# Properties predicted by machine learning for materials that may not exist

## Y in Ir at 550 K
ML-r2SCAN meta-GGA results
ΔG_seg (bulk → GB): -1.48 eV